Estimated by a model fitted to DFT

* cubic Laves phase HfMo2 (100) on cubic Fe (110): ML-estimated r2SCAN+rVV10 interfacial work of separation 4.44 J m-2
* α-Th (111) on tetragonal Mo5Si3 (101): ML-estimated r2SCAN+rVV10 interfacial work of separation 3.37 J m-2
* cubic ZrRu (100) on tetragonal Ti5Se4 (100): ML-estimated r2SCAN+rVV10 interfacial work of separation 2.23 J m-2
* Ti (0001) on top of ilmenite-structured MgTiO3 (0001): ML-estimated r2SCAN+rVV10 (remark: this method failed a lab check: a work of adhesion's change between two substrates) interfacial work of separation 2.53 J m-2
* α-Ta (110) on monoclinic YTaO4 (001): ML-estimated r2SCAN+rVV10 (remark: this method failed a lab check: work of separation) interfacial work of separation 2.12 J m-2
* hexagonal Co (10-11) on orthorhombic YGe (010): ML-estimated r2SCAN+rVV10 interfacial work of separation 3.06 J m-2
* P42/mnm MgH2(110) on F-43m AlSb(110): ML-estimated r2SCAN+rVV10 interfacial work of separation 0.89 J m-2
* fcc Pd (111) on L12 HfIr3 (110): ML-estimated r2SCAN+rVV10 interfacial work of separation 4.38 J m-2
* cubic AcH2 (110) on hexagonal La (0001): ML-estimated r2SCAN+rVV10 interfacial work of separation 1.59 J m-2
* trigonal CaMg2As2 (0001) on rhombohedral CdCN2 (01-12): ML-estimated r2SCAN+rVV10 interfacial work of separation 0.74 J m-2
* P21/m Nb2Se3(10-1) on P213 PdGa(110): ML-estimated r2SCAN+rVV10 interfacial work of separation 0.98 J m-2
* rhombohedral Ni3C (01-12) on CsCl-type HoHg (110): ML-estimated r2SCAN+rVV10 interfacial work of separation 3.37 J m-2
* Au(111) on Zr-ended SrZrO3(010) (orthorhombic perovskite structure): ML-estimated r2SCAN+rVV10 (remark: this method failed a lab check: a work of adhesion's change between two substrates) interfacial work of separation 0.96 J m-2
* rock-salt KH (100) on cubic AlP (110): ML-estimated r2SCAN+rVV10 interfacial work of separation 0.53 J m-2
* Bi (0001) on top of scheelite-structured LiYF4 (112): ML-estimated r2SCAN+rVV10 (remark: this method failed a lab check: a work of adhesion's change between two substrates) interfacial work of separation 0.22 J m-2
* tetragonal Ti5Se4 (100) on cubic Ag2O (110): ML-estimated r2SCAN+rVV10 (remark: this method failed a lab check: work of separation) interfacial work of separation 1.93 J m-2
* hexagonal YGa2 (10-11) on orthorhombic Co2Si (101): ML-estimated r2SCAN+rVV10 interfacial work of separation 3.41 J m-2
* orthorhombic Ir3Si4 (100) on tetragonal SrHCl (001): ML-estimated r2SCAN+rVV10 (remark: this method failed a lab check: work of separation) interfacial work of separation 0.32 J m-2
* fcc Rh (100) on tetragonal Ta2B (001): ML-estimated r2SCAN+rVV10 interfacial work of separation 6.01 J m-2
* cubic SrPd2 (100) on tetragonal ZnGeP2 (100): ML-estimated r2SCAN+rVV10 (remark: this method failed a lab check: work of separation) interfacial work of separation 2.66 J m-2
* tetragonal CuAl2 (110) on hexagonal La (0001): ML-estimated r2SCAN+rVV10 interfacial work of separation 2.59 J m-2
* orthorhombic VB (001) on cubic InP (110): ML-estimated r2SCAN+rVV10 (remark: this method failed a lab check: work of separation) interfacial work of separation 2.41 J m-2
* La (001) on top of Fe2P-structured Pd2Si (10−11): ML-estimated r2SCAN+rVV10 (remark: this method has passed no lab check, and failed one on pairs that react) interfacial work of separation 3.03 J m-2
* Ti (0001) on top of pseudobrookite-structured Ta3N5 (011): ML-estimated r2SCAN+rVV10 (remark: this method failed its lab check) interfacial work of separation 3.67 J m-2